Formula & Symmetry & Case & Method & Work function [eV] \\
\hline
Y₂ScRu₂ & Immm & (011) facet & ML-r²SCAN & 3.14 \\
Pd₂Pt₃Ag & P3̄m1 & (101̄2) facet & ML-r²SCAN & 5.24 \\
La₂ZnSi₃ & P6̄m2 & (202̄1) facet & ML-r²SCAN & 3.58 \\
TbPdZn & P6̄2m & (112̄1) facet & ML-r²SCAN & 3.57 \\